Neural-network predictions for real and hypothetical materials (not simulated directly):

ML-DFT-r2SCAN gives La3CO2 (Immm) a Poisson's coefficient ν of 0.27.
ML-r2SCAN+rVV10 predicts that La₅SiO₄ (Immm, orthorhombic) has a Poisson's coefficient ν of 0.29.
ML-DFT-r2SCAN gives Co₂Ag₉Sn₂₄As₃Os₆ (P4/mbm, tetragonal) a Poisson's coefficient ν of 0.32.
ML-DFT-r2SCAN predicts that YCrGa₄ (Cmcm, orthorhombic) has a Poisson's coefficient ν of 0.25.
ML-DFT-r2SCAN predicts that Hf4Zr8Sn3N9 (P3m1) has a Poisson's coefficient ν of 0.27.
ML-DFT-r2SCAN gives CaNiPt₂Cu₂ (P-3m1, trigonal) a Poisson's coefficient ν of 0.33.
ML-DFT-r2SCAN gives LuHfN₂ (R-3m, rhombohedral) a Poisson's coefficient ν of 0.20.
ML-DFT-r2SCAN gives Mn₂IrGa (P4/mmm, tetragonal) a Poisson's coefficient ν of 0.29.
ML-DFT-r2SCAN gives TiVSb₂ (P-3m1, trigonal) a Poisson's coefficient ν of 0.23.
ML-r2SCAN+rVV10 predicts that Ba3Sr(O2)4 (Cmmm) has a Poisson's coefficient ν of 0.29.
ML-r2SCAN+U gives In2AlMoO6 (R3) a Poisson's coefficient ν of 0.31.
ML-DFT-r2SCAN gives Sn₈IrPd₂ (Immm, orthorhombic) a Poisson's coefficient ν of 0.37.
ML-DFT-r2SCAN gives CoCuFe₆ (P4/mmm, tetragonal) a Poisson's coefficient ν of 0.32.
ML-DFT-r2SCAN gives BiRhSb₂ (R-3m, rhombohedral) a Poisson's coefficient ν of 0.34.
ML-r2SCAN+rVV10 gives Y₈Sb₃OTe₄ (R-3m, rhombohedral) a Poisson's coefficient ν of 0.27.
ML-DFT-r2SCAN gives ScInF₆ (R-3, rhombohedral) a Poisson's coefficient ν of 0.10.